Values estimated by a neural network for possibly hypothetical materials (not first-principles results).

Compound, Space group, System, Theory, Remark, Result
tetragonal cadmium manganese telluride Cd3Mn2Te5, #119, (114)-oriented surface, ML-r2SCAN+rVV10, -, surface energy 0.43 J/m²
Pt(111) on LaInO3(100) (orthorhombic perovskite structure), -, -, ML-r2SCAN+rVV10 with HSE06 band edges, -, electron barrier 2.15 eV
NbGa3B2, Amm2, (001) surface, ML-DFT-PBEsol, -, work function 4.22 eV
monoclinic GeCsBr6, #12, -, ML-r2SCAN+rVV10, -, mean electron effective mass 2.06 electron masses
rhombohedral tungsten telluride WTe2, #155, (10-14)-oriented surface, ML-r2SCAN+D4, -, ionization potential 4.80 eV
silicon calcium oxynitride glass (Si0.93Ca0.07O0.611N0.879), -, -, ML-r2SCAN+rVV10, a learned potential made the glass, formation energy -1.79 eV/atom
Ge0.66W0.2Mg0.14O2.06 glass, -, -, ML-r2SCAN+rVV10, a learned potential made the glass, formation energy -1.96 eV/atom
rhombohedral zinc tin oxide ZnSnO3, #161, T/K = 300, ML-DFT-r2SCAN, -, isotopically pure lattice thermal conductivity 8.3 W/(m K)